Surrogate-model predictions

{"compound": "wurtzite AlN", "space_group": "P63mc", "system": "Co atom at an interstitial site paired with a Cr interstitial", "method": "ML-predicted HSE06", "energy released by the reaction Co_i(+2) + Cr_i(+3) → Co_i–Cr_i(+5) [eV]": -2.03}